# Machine-learning estimates for materials that may not exist

AlRa$_{2}$SbS$_{5}$ (Pnma), (011) surface plane
functional: ML-r2SCAN+rVV10
VBM depth below vacuum: 4.79 eV

ScCuCaSrO$_{3}$S (P4/nmm)
functional: ML-r²SCAN
total (electronic + ionic) dielectric constant: 24.0

P43212 Y2Ge2O7(100) on Pa-3 RuTe2(111)
functional: ML-r2SCAN+rVV10 with HSE06 band edges
valence band offset ΔE$_{v}$ (positive if lower in the substrate): -3.02 eV

melt-quenched amorphous Al$_{93}$C$_{7}$ (2.435 g/cc)
functional: ML-r²SCAN
remark: a learned potential made the glass
static dielectric constant: 16.9

InZn$_{3}$CuS$_{5}$ (P1), Co$_{Zn}$, in the growth that favours it most
functional: ML-r2SCAN with HSE06 band edges
remark: further charges may be stable
defect formation enthalpy with the Fermi energy at midgap: -0.02 eV

interface of In$_{0.4375}$Ga$_{0.5625}$As$_{0.5}$P$_{0.5}$ with InGaAs (In content 37.5%), (001) orientation, at the in-plane lattice constant of GaAs$_{0.5}$P$_{0.5}$
functional: ML-HSE06 with spin–orbit coupling
remark: this method failed a lab check
conduction band offset ΔE$_{c}$ (positive if lower in the first layer): -0.26 eV

monolayer α-In2Se3 (octahedral In down) on TiN(100)
functional: ML-r2SCAN+rVV10 with HSE06 band edges
remark: this method failed a lab check
Φ$_{Bn}$: -0.55 eV

Pm-3m KMgF3(100) on P-4m2 AlInP2(100) [zincblende (110)]
functional: ML-r2SCAN+rVV10 with HSE06 band edges
valence band offset ΔE$_{v}$ (positive if lower in the substrate): -4.75 eV

C2/c BiVO$_{4}$(010)/Fm$\bar{3}$m Rb$_{2}$S(110) stack
functional: ML-r2SCAN+rVV10 with HSE06 band edges
valence band offset ΔE$_{v}$ (positive if lower in the substrate): -1.53 eV

CaMoO$_{4}$(001)/Co(0001) interface
functional: ML-r2SCAN+rVV10
remark: this method failed a lab check
W$_{sep}$: 0.88 J/m²

PdZn$_{2}$K$_{2}$O$_{4}$ (Pbam)
functional: ML-DD-RSH-CAM with spin-orbit coupling
estimated energy gap: 4.71 eV

glassy Ge$_{15}$S$_{46}$Se$_{39}$
functional: an ML model of a learned potential
density (d): 3.05 g/cm³